formula  space group  theory  modulus of rigidity (G) [GPa]
NaSr4Ge3  I4/mcm  ML-r2SCAN  22.2
ScTa2Ge9  Cmce, #64  ML-r²SCAN+rVV10  73